ML estimates for known or invented materials

With ML-HSE, we obtain for As3O6P (space group Pc, No. 7) an E_f of -1.46 eV/atom.

Calculations on Co2Rh3 (space group C2/m, No. 12) with ML-r²SCAN yield a plasma frequency of 5.08 eV.

Calculations on the Cu3Au (111)/matlockite-type LaOCl (001) interface with ML-r²SCAN+rVV10 (remark: this method failed a lab check) yield an interfacial work of separation of 0.41 J/m2.

Calculations on melt-quenched amorphous HfTaAlOx (Hf:Ta:Al = 77:18:5) with ML-r²SCAN (remark: a learned potential made the glass) yield a static dielectric constant of 18.8.

Calculations on CuLaZn4 (space group F-43m, No. 216) with ML-r²SCAN yield a plasma frequency of 4.15 eV.

Calculations on the (01-11) face of Ca4Li4S5Si2 (space group P-3m1, No. 164) with an ML model of the study of adsorption in HSE06 (starting from r²SCAN+rVV10's structures) yield an energy of oxygen adsorption with the Heyd–Scuseria–Ernzerhof (HSE06) functional of -0.77 eV.

With ML-r²SCAN with HSE06 band edges, we obtain for F on O's site in Ba2LaTaO6 (space group P21/c) (in the growth that favours it most) (remark: further charges may be stable) a midgap formation energy of -0.90 eV.

With ML-r²SCAN with HSE06 band edges, we obtain for N on S's site in CsLa2AgS4 (space group Cmcm) (remark: further charges may be stable) a transition level ε(+/0) measured from the VBM of 0.35 eV.

With ML-r²SCAN, we obtain for amorphous SiO2/HfO2 with an oxide layer of 75% Be and 25% Sm (remark: a learned potential made the glass; this method failed a lab check; the HfO2 is largely crystalline) a change in threshold voltage of -0.114 V.

With ML-r²SCAN, we obtain for the (10-10) surface of ZrPt (space group P63/mmc) a vacuum work function of 3.79 eV.

Calculations on P63/mmc Pt2B(10-10) on I-42d CuInSe2(110) with ML-r²SCAN+rVV10 (remark: this method failed a lab check) yield an interfacial work of separation of 1.44 J/m2.

With ML-r²SCAN, we obtain for the VPd/SiO2 interface (remark: a learned potential made the glass; this method failed a lab check) a metal gate effective work function of 4.39 eV.